Estimates, from a fitted model

For each compound: ML-estimated modulus of compression [gigapascals]; ML-estimated rigidity [GPa]; ML-estimated Debye temperature [K]
K₂₄Si₁₃₆ (Fd3̄m) 80, 50, 489
Gd2S7Sn2 72, 33.4, 286
As₇H₅ (P2₁/c) 14, 9.8, 205
NaInCr₄O₈ 180, 70, 519
CsEuFe₄P₄ 58, 46.3, 334
In3BAsP3 80, 39.7, 323
Rb2ZrO3 51, 22.0, 277
KVMo₂O₈ 25, 16.7, 283
Ba₃Zr₂O₇ 130, 70, 456
Ba₉Fe₂O₁₂ 80, 35.2, 281
W2TlBiO8 80, 38.3, 267
CaDy₂Al₂O₇ 190, 111, 605
ErSc₃S₆ 78, 39.8, 359
BaDy₂Ga₂O₇ 140, 69, 431
Be₃Al₁.₉Cr₀.₁Si₆O₁₈ (P6/mcc) 180, 75, 797
PPdRu 200, 69, 321
Eu₀.₉₆Sr₀.₀₄Pd₃B₀.₄₈ 130, 41.9, 223
NaBi₁₂Os₄ (Im3̄) 79, 27.6, 160
KLu₇S₁₁ 65, 29.4, 248
Ga₂Ge₂O₇ 120, 56, 490
SrTa₂Zn₃H₂O₁₀ 110, 49.5, 383
ZnGeO₃ 200, 64, 491
Ni₄SiC₁₃O₁₃ 31, 16.5, 342
Pt0.11Cu0.89O 130, 38.8, 334
La₂ZrNbBiO₉ 110, 57, 375
Sm3InO 80, 45.8, 259
Au₀.₄Cd₀.₆Se₂ 39, 17.0, 178
Nb₂AsO₆ 110, 55, 430
SmAs₀.₁₅Bi₀.₈₅ 62, 33.7, 195
LaIrAl5 100, 65, 405
VHS₂ 51, 32.7, 367
CeFe₄Sb₁₃ 90, 59, 299